Hg1 Pd1 Pr1 [P-62m], Hg_Pd–Pd_Hg double antisite, charge: 0 | ML-DFT-r2SCAN | antisite pair formation energy (nearby sites) 0.7 eV
Ge4Se3Te [P-1], Te and Se on each other's sites, charge: 0 | ML-r2SCAN+rVV10 | antisite pair formation energy (nearby sites) 0.0 eV
Al12 In1 Mg16 [Cm], In_Al–Al_In double antisite, charge: 0 | ML-DFT-r2SCAN | antisite pair formation energy (nearby sites) -0.2 eV
La3Zn3Si [Im-3m], Zn and La on each other's sites, charge: 0 | ML-DFT-r2SCAN | antisite pair formation energy (nearby sites) 2.1 eV
Ba2 Bi1 Sb1 [Amm2], Ba_Bi–Bi_Ba double antisite, charge: 0 | ML-r2SCAN+rVV10 | antisite pair formation energy (nearby sites) 3.1 eV
Ge3 Hf4 Ru2 [P2/m], Ge_Hf–Hf_Ge double antisite, charge: 0 | ML-DFT-r2SCAN | antisite pair formation energy (nearby sites) 3.1 eV
CaSc2Pd [Cmcm], Ca and Sc on each other's sites, charge: 0 | ML-DFT-r2SCAN | antisite pair formation energy (nearby sites) 0.5 eV
Cr1 Li24 Nb7 O28 [P1], Nb_Cr–Cr_Nb double antisite, charge: 0 | ML-DFT-r2SCAN | antisite pair formation energy (nearby sites) -0.1 eV
VGa2 [I4/mmm], Ga and V on each other's sites, charge: 0 | ML-DFT-r2SCAN | antisite pair formation energy (nearby sites) 2.1 eV
Cu3 Ga4 [Immm], Ga_Cu–Cu_Ga double antisite, charge: 0 | ML-DFT-r2SCAN | antisite pair formation energy (nearby sites) 0.6 eV
B2 Hg2 N3 Sr3 [I4/mmm], B_Hg–Hg_B double antisite, charge: 0 | ML-DFT-r2SCAN | antisite pair formation energy (nearby sites) 3.7 eV
In2 Se6 Zn3 [P3m1], In_Zn–Zn_In double antisite, charge: 0 | ML-r2SCAN+rVV10 | antisite pair formation energy (nearby sites) -0.1 eV
Fe3 Si1 V2 [I4_1/amd], paired Fe-on-V and V-on-Fe antisites, charge: 0 | ML-DFT-r2SCAN | antisite pair formation energy (nearby sites) 0.2 eV
Co3Ru [P-6m2], Co and Ru on each other's sites, charge: 0 | ML-DFT-r2SCAN | antisite pair formation energy (nearby sites) -0.2 eV
Al1 Re5 Ti4 [P4/m], Re_Al–Al_Re double antisite, charge: 0 | ML-DFT-r2SCAN | antisite pair formation energy (nearby sites) 0.8 eV
Be2 Nb1 [P6_222], Be_Nb–Nb_Be double antisite, charge: 0 | ML-DFT-r2SCAN | antisite pair formation energy (nearby sites) 2.4 eV
Bi1 O8 Sr3 V1 [R3m], Sr_Bi–Bi_Sr double antisite, charge: 0 | ML-DFT-r2SCAN | antisite pair formation energy (nearby sites) 3.2 eV
Co1 Mn1 Rh2 [Fm-3m], Co_Mn–Mn_Co double antisite, charge: 0 | ML-DFT-r2SCAN | antisite pair formation energy (nearby sites) 0.1 eV
barium telluride [Pmma], Ba_Te–Te_Ba double antisite, charge: 0 | ML-r2SCAN+rVV10 | antisite pair formation energy (nearby sites) 7.5 eV
Cu7Sb [Fm-3m], Sb and Cu on each other's sites, charge: 0 | ML-DFT-r2SCAN | antisite pair formation energy (nearby sites) 1.1 eV
CaSnO2S [P4mm], S and Sn on each other's sites, charge: 0 | ML-DFT-r2SCAN | antisite pair formation energy (nearby sites) 7.3 eV
As1 Ge1 Nb1 S1 [P-1], Nb_Ge–Ge_Nb double antisite, charge: 0 | ML-DFT-r2SCAN | antisite pair formation energy (nearby sites) 3.7 eV
Nb5Ge3 [I4/mcm], Nb and Ge on each other's sites, charge: 0 | ML-DFT-r2SCAN | antisite pair formation energy (nearby sites) 3.3 eV
Au1 Ti1 Zn1 [P-62m], Au_Ti–Ti_Au double antisite, charge: 0 | ML-DFT-r2SCAN | antisite pair formation energy (nearby sites) 1.4 eV